Estimates, from a fitted model

For each compound: ML-estimated volume per atom [Å³]; ML-estimated enthalpy of formation [eV/atom]; ML-estimated T_m [K]; ML-estimated heat conductivity [W/(m K)]; ML-estimated highest Γ-point phonon frequency [cm⁻¹]
Y₄Ge₂Se₃O₇ 15.76 -2.79 1800 2.58 687
KFeBr₄ 32.8 -1.16 630 1.16 273
C₂.₈₈Si₀.₁₂H₃N₄O₈F 11.19 -0.50 370 1.59 3208
Sr3Al2P6H6O18 12.04 -2.43 1000 1.93 1935
Ca₁₀Sr₂Sb₉ 31.5 -1.14 1700 1.46 216
CdAg2S2 (space group P21/c) 20.2 -0.36 1100 0.52 284
DyCo₂.₂₅Ru₀.₇₅B₂ 11.58 -0.50 1900 22.9 625
NaFeSi₆N₃O₃ 14.00 -1.45 1500 5.5 1019
POF 17.10 -2.19 320 3.65 1120
Si₆BrF₄ 19.32 -1.37 700 3.05 675
Nb0.01Ta0.99NO 10.79 -2.11 2300 7.6 848
InMo4Se8 (space group F-43m) 21.0 -0.70 1500 2.99 336
LaPr₂IO₄ 19.55 -3.44 2100 2.18 541
Yb0.2Mn2Ca0.8Sb2 26.2 -0.55 1400 3.04 228
LiPFeCuO₄F 10.92 -2.16 1200 1.92 1150
Y₂P₂Se₂F₁₁ 17.38 -3.07 700 1.83 877
Na₅CaTl₃O₈ 13.70 -1.55 1300 1.99 536
AuSr₆OCl₅ 28.6 -2.24 1200 2.04 310
Mg2As (space group Pnnm) 21.2 -0.58 1400 7.2 300
ZnOs 13.88 0.02 1800 47.0 236
Ge5In4Rh2 19.78 -0.28 910 9.7 260
CeNbS₄ (space group I4₁/amd, #141) 22.8 -1.60 1700 1.51 401
NdEuAgS3 23.6 -1.86 1500 1.18 258
CaMn₃Ti₄O₁₂ (space group Im3̄, #204) 10.69 -2.97 1800 2.45 752